Machine-learning estimates, not calculations

Calculations on rutile-type IrO2(100)/CaF2-type NiSi2(110) with ML-predicted r2SCAN+rVV10 yield a work of separation of 3.14 J/m².